amorphous As9Ge8Se72Te11 / ML-r2SCAN+rVV10 (remark: a learned potential made the glass) / mass density ρ_m: 4.46 g/cm^3
glassy titanium strontium silicon oxide (Ti₀.₅₆Sr₀.₃₁Si₀.₁₃O₁.₆₉) / ML-r2SCAN+rVV10 (remark: a learned potential made the glass) / mass density ρ_m: 3.90 g/cm^3
amorphous Co65Al35 oxide / ML-r2SCAN+rVV10 (remark: a learned potential made the glass) / mass density ρ_m: 4.66 g/cm^3
glassy tin strontium germanium oxide (Sn₀.₆₃Sr₀.₂₆Ge₀.₁₁O₁.₇₄) / ML-r2SCAN+rVV10 (remark: a learned potential made the glass) / mass density ρ_m: 5.73 g/cm^3